Estimates, from a fitted model

For each compound: ML-estimated photoemission threshold [eV]; ML-estimated shear modulus [gigapascals]; ML-estimated ΔH_f [eV/atom]
BrCLa2O3: 6.84, 29, -2.92
CsK1.9N0.1Sb: 1.86, 6.6, -0.49
AlSe: 5.89, 18, -0.98
CdH8C2N4Cl2O2: 7.83, 8, -0.60
Cl2Te: 6.64, 8, -0.51
BiS3Tl3: 5.04, 8, -0.38
H2C4SeN2Cl2: 6.50, 5.8, 0.11
Ag3K2RbSb2: 3.56, 10, -0.34